# A fitted model's guesses for real and hypothetical materials (not calculations)

compound; symmetry; method; cohesive energy with SOC [eV atom⁻¹]
Fe₈Pd₂Sb; #12; ML-r²SCAN; 4.32
Pd₂Ag₂Ga₉Zr₂Hf; #187; ML-r²SCAN; 3.94